Estimated by a model fitted to DFT

Calculations on Ga occupying one In site and the C-on-P substitution side by side in cubic InP [F-43m] with estimated HSE06 yield a binding energy associated with C_P(-1) + Ga_In(0) → C_P–Ga_In(-1) of -0.07 eV.
Calculations on the first-neighbour pair formed by C occupying one Ge site and Ti at a site normally held by Ge in germanium with ML-estimated HSE06 yield a Fermi-level-dependent binding energy at the conduction band's bottom of 0.35 eV.
With ML-predicted HSE06, we obtain for a S_O substitution next to an extra, interstitial N atom in orthorhombic Si2N2O a fixed-charge binding energy for S_O(+1) + N_i(+2) → S_O–N_i(+3) of 1.49 eV.
Calculations on Cl on O's site next to Nb on Zr's site in monoclinic ZrO2 [P21/c] with ML-estimated HSE06 yield a stabilization energy of the pair in Cl_O(+1) + Nb_Zr(+1) → Cl_O–Nb_Zr(+2) of -0.09 eV.
Calculations on Hf on In's site next to Lu on Zn's site in crystalline InGaZnO4, with Ga and Zn ordered in rows with surrogate HSE06 yield a binding energy at E_F = mid-gap of -0.11 eV.
With estimated HSE06, we obtain for the nearest-neighbour pair of a single Ta atom replacing Ga and substitutional C on the N site in wurtzite GaN a binding energy (positive if they attract) (C_N(-1) + Ta_Ga(+1) → C_N–Ta_Ga(0)) of 0.79 eV.
With ML-estimated HSE06, we obtain for the Li-on-In substitution with Be substituting for In as its nearest neighbour in bixbyite In2O3 a binding energy associated with Be_In(-1) + Li_In(-2) → Be_In–Li_In(-3) of -0.61 eV.
With surrogate HSE06, we obtain for Zn on the Al site beside a Br atom occupying a N site in wurtzite AlN a binding energy of the complex formed via Br_N(0) + Zn_Al(-1) → Br_N–Zn_Al(-1) of 0.71 eV.